# Learned estimates of DFT results for possibly hypothetical materials (not calculations)

K₂NaSr₄In₆Au₁₀ (space group No. 123) | ML-DFT-r2SCAN | bulk modulus B 39.7 GPa
SrCu5As2 (space group P-4) | ML-DFT-PBEsol | bulk modulus B 93 GPa
amorphous Al74Zn15Lu11 oxide | ML-r2SCAN+rVV10 (remark: a learned potential made the glass) | Young modulus 136 GPa
RbY₂AsS₂ (space group No. 164), (011̄2) slab | ML-DFT-r2SCAN | r2SCAN Ead(CO) -0.69 eV
Er3Si5 on α-Ga2O3(11-20) | ML-DFT-r2SCAN | areal energy density of the interface -4.61 J m⁻²
Li (110) on a CeO₂ (111) substrate | ML-r2SCAN+rVV10 with HSE06 band edges | electron Schottky barrier 0.67 eV
germanium-antimony-tellurium-sulfur glass (27 at.% Ge, 33 at.% Sb, 9 at.% Te and 31 at.% S) | ML-r2SCAN+rVV10 (remark: a learned potential made the glass) | Young modulus 29.9 GPa
CuBe₃O₄ (copper beryllium oxide) (space group No. 1) | ML-r2SCAN+rVV10 | estimated bandgap energy 0.92 eV
Mg-Ag-Au-In compound MgAgAuIn (space group No. 216) | ML-DFT-r2SCAN | ωp 7.87 eV
Al₂TiO₅ (aluminum titanium oxide) (space group No. 2) | ML-DFT-HSE06 | estimated bandgap energy 4.97 eV
LaCuS₂ (lanthanum copper sulfide) (space group No. 14), magnesium replacing copper (Mg_Cu), in the growth that favours it most | ML-r2SCAN with HSE06 band edges (remark: further charges may be stable) | defect formation enthalpy with the Fermi energy at midgap 1.00 eV
K₃Ba₂TaO₆ (potassium barium tantalum oxide) (space group No. 12), interstitial oxygen (Oᵢ), in the growth that favours it most | ML-r2SCAN with HSE06 band edges (remark: further charges may be stable) | defect formation enthalpy with the Fermi energy at midgap 1.17 eV
MgBe₅Al₆B₂S₁₈ (space group No. 173), (101̄0) slab | ML-DFT-r2SCAN | VBM depth below vacuum 6.19 eV
Y-Co-Zn compound Y₂CoZn (space group No. 11) | ML-DFT-r2SCAN | formation energy per atom -0.18 eV atom⁻¹
Si-Li-Al-Sr-O glass (cation ratio Si:Li:Al:Sr = 50:27:16:7) | ML-DFT-r2SCAN (remark: a learned potential made the glass) | static relative permittivity 6.28
V-Cr-Pt compound VCrPt₂ (space group No. 123), (102) slab | ML-DFT-r2SCAN | work function Φ 4.75 eV
Na2NpF6 (space group P321) | ML-r2SCAN+U+rVV10 (remark: without LO-TO splitting) | top zone-centre optical mode 505 cm^-1
Zn₂InVO₆ (zinc indium vanadium oxide) (space group No. 14) | ML-DFT-r2SCAN | bulk modulus B 175 GPa
Ca3N2 (space group Ia-3), O on N's site, in the growth that favours it most | ML-r2SCAN with HSE06 band edges (remark: further charges may be stable) | defect formation enthalpy with the Fermi energy at midgap -0.38 eV
Cu₃Ta₇O₁₉ (copper tantalum oxide) (space group No. 176) | ML-DFT-r2SCAN | r2SCAN high-frequency relative permittivity 6.17
GaRuTl3 (space group I4mm) | ML-DFT-r2SCAN | bulk modulus B 49.1 GPa
In0.3125Al0.3125Ga0.375P/AlAs0.3125P0.6875 on GaAs(001) | ML-HSE06 with spin–orbit coupling (remark: this method failed a lab check) | CBO (AlAs₀.₃₁₂₅P₀.₆₈₇₅ − In₀.₃₁₂₅Al₀.₃₁₂₅Ga₀.₃₇₅P) -0.35 eV
junction between Ge and Al₀.₉₃₇₅Ga₀.₀₆₂₅As₀.₈₁₂₅Sb₀.₁₈₇₅ on Ge(110) | ML-HSE06 with spin–orbit coupling (remark: this method failed a lab check) | VBO (Ge − Al₀.₉₃₇₅Ga₀.₀₆₂₅As₀.₈₁₂₅Sb₀.₁₈₇₅) 0.82 eV
ZnCoNi₂C₈ (zinc cobalt nickel carbide) (space group No. 8) | ML-r2SCAN+U | formation energy per atom 0.24 eV atom⁻¹